YSbS3 in P21/m was studied in ML-r2SCAN+rVV10, where its largest phonon frequency in the Brillouin zone equals 335 cm-1.
Within ML-r2SCAN+U, Ba2BiFeO5 in P21/c is found to have a largest phonon frequency in the Brillouin zone of 712 cm-1.
RbErBeCl6 in P1, #1 was studied in ML-r2SCAN+rVV10, where its largest phonon frequency in the Brillouin zone equals 620 cm-1.
CuNbF7 in Imma, #74 was studied in ML-DFT (r2SCAN), where its largest phonon frequency in the Brillouin zone equals 768 cm-1.
K2O2H2TeCl4 in Cmc21, #36 was studied in ML-DFT (r2SCAN), where its largest phonon frequency in the Brillouin zone equals 3768 cm-1.
ZnBeTe2 in Pmn21, #31 was studied in ML-r2SCAN+rVV10, where its largest phonon frequency in the Brillouin zone equals 486 cm-1.
KNaLiAs in Pmn21, #31 was studied in ML-r2SCAN+rVV10, where its largest phonon frequency in the Brillouin zone equals 383 cm-1.
Within ML-DFT (r2SCAN), K3MoO3F3 in R3, #146 is found to have a largest phonon frequency in the Brillouin zone of 944 cm-1.
BaSb2O6 in P63/mcm was studied in ML-DFT (r2SCAN), where its largest phonon frequency in the Brillouin zone equals 703 cm-1.
CaMg5Sb4 in P-3m1, #164 was studied in ML-r2SCAN+rVV10, where its largest phonon frequency in the Brillouin zone equals 291 cm-1.
Within ML-DFT (r2SCAN), GaTa3O9 in Pnma is found to have a largest phonon frequency in the Brillouin zone of 954 cm-1.
Within ML-r2SCAN+U+rVV10, ZnCl2 in R-3m, #166 is found to have a largest phonon frequency in the Brillouin zone of 294 cm-1.